Estimated by a model fitted to DFT

Within ML-estimated r2SCAN+rVV10, ScB2(10-11) [P6/mmm] on top of TiRu(110) [Pm-3m] is found to have a work per unit area to separate the interface into two free surfaces of 4.46 J m-2.
Within ML-estimated r2SCAN+rVV10, AgCoO2(10-10) [P6_3/mmc] on top of AuBr(001) [P4_2/ncm] is found to have a work per unit area to separate the interface into two free surfaces of 0.29 J m-2.
Ta3N5(110) with an Al3Sc(111) overlayer was studied in ML-estimated r2SCAN+rVV10 (remark: this method failed its lab check), where its reversible work per unit area to separate the interface into two free surfaces equals 1.74 J m-2.
Within ML-estimated r2SCAN+rVV10, I-4 Ni3P(110) on Fm-3m ErAs(100) is found to have a work per unit area to separate the interface into two free surfaces of 1.94 J m-2.